Machine-learning estimates, not calculations

compound & symmetry & system & functional & remark & result \\
\hline
Y2O3 & Ia-3 & Ar migration by the interstitial mechanism, bixbyite, charge 0 & estimated DFT-HSE06 & - & migration barrier 1.68 eV \\
β-gallium(III) oxide & #12 & interstitial Cl atom adjacent to an interstitial Li atom & ML-DFT-HSE06 & shallow levels aren't counted & (2+/1+) charge transition level above the VBM 2.4 eV \\
monoclinic hafnia & #14 & C incorporated on the O sublattice adjacent to W incorporated on the Hf sublattice & ML-predicted DFT-HSE06 & shallow levels aren't counted & (0/1-) charge transition level above the VBM 3.77 eV \\
alpha-quartz silicon dioxide & - & interstitial Cu atom adjacent to an interstitial vanadium atom & estimated DFT-HSE06 & - & pairing energy (Cu_{i}^• + vanadium_{i}^•• ⇌ (Cu_{i}–vanadium_{i})^•••, positive if bound) -1.42 eV \\
zinc-blende InP & F-43m & Re on In's site next to interstitial F & ML-predicted DFT-HSE06 & shallow levels aren't counted & (1+/0) charge transition level above the VBM 0.87 eV \\
ZrSiO4 & I41/amd & Ta migration by the interstitial mechanism, zircon-type, charge +3 & ML-DFT-r2SCAN & - & migration barrier 0.53 eV \\
4H-silicon carbide & #186 & Be incorporated on the Si sublattice adjacent to S incorporated on the Si sublattice & surrogate DFT-HSE06 & - & pairing energy (Be_{Si}′′ + S_{Si}^• ⇌ (Be_{Si}–S_{Si})′, positive if bound) 1.26 eV \\
tetragonal zirconium dioxide & #137 & diffusion of interstitial Mo, q = +2 & estimated DFT-r2SCAN & - & migration barrier 1.85 eV \\
wurtzite gallium(III) nitride & - & Mn incorporated on the Ga sublattice adjacent to Zn incorporated on the Ga sublattice & surrogate DFT-HSE06 & - & pairing energy (Mn_{Ga}′ + Zn_{Ga}′ ⇌ (Mn_{Ga}–Zn_{Ga})′′, positive if bound) -0.48 eV \\
2H-tungsten diselenide & #194 & O incorporated on the Se sublattice adjacent to an interstitial O atom & ML-estimated DFT-HSE06 & shallow levels aren't counted & (0/2-) charge transition level above the VBM 1.26 eV \\
rutile stannic oxide & #136 & Nb incorporated on the Sn sublattice adjacent to an interstitial Mn atom & surrogate DFT-HSE06 & shallow levels aren't counted & (5+/4+) charge transition level above the VBM 0.36 eV \\
cubic Sc2O3 & Ia-3 & La on Sc's site next to interstitial F & surrogate DFT-HSE06 & shallow levels aren't counted & (0/1-) charge transition level above the VBM 1.26 eV \\